Estimated by a model fitted to DFT

formula & functional & remark & work of separation [J/m²] \\
\hline
Fm-3m ZrC(100) on P6/mmm SrAg5(10-10) & ML-r²SCAN+rVV10 & - & 1.36 \\
Fm-3m ScS(100) on Fd-3m YIr2(110) & ML-r²SCAN+rVV10 & - & 2.88 \\
Pmn21 Cu2ZnSiS4(110) on R-3m NaRhO2(10-14) & ML-r²SCAN+rVV10 & - & 0.79 \\
VRh3(110) on top of SrTiN2(001) & ML-r²SCAN+rVV10 & this method failed a lab check: work of separation & 2.37 \\
Pnma ZrPtGe(100) on Fd-3m Si(100) & ML-r²SCAN+rVV10 & this method failed a lab check: work of separation & 4.2 \\
ZrB2(11-20) on top of RuO2(101) & ML-r²SCAN+rVV10 & - & 3.91 \\
V2AlC(0001) on top of KErTe2(10-14) & ML-r²SCAN+rVV10 & this method failed a lab check: work of separation & 1.81 \\
AcH2(111) on top of Ir(111) & ML-r²SCAN+rVV10 & - & 3.39 \\
CuAl(10-1) on top of YSe(100) & ML-r²SCAN+rVV10 & - & 1.62 \\
P42/mnm GeO2(110) on Imma Zn2SnO4(001) [spinel (100)] & ML-r²SCAN+rVV10 & - & 1.4 \\
P63/mmc Ru(0001) on P41212 SiO2(100) & ML-r²SCAN+rVV10 & this method failed a lab check: work of separation & 2.26 \\
Imm2 Cu2GeTe3(010) on Fm-3m VN(100) & ML-r²SCAN+rVV10 & - & 0.66 \\
CuMnAs(001) on top of Nb(100) & ML-r²SCAN+rVV10 & - & 3.63 \\
Hf(0001) on top of GaF3(10-14) & ML-r²SCAN+rVV10 & this method failed a lab check: work of separation & 3.53 \\
Im-3m Cr(110) on I4/mcm Ta2Si(211) & ML-r²SCAN+rVV10 & - & 4.3 \\
ScAl3(110) on top of SrAg5(0001) & ML-r²SCAN+rVV10 & - & 1.97 \\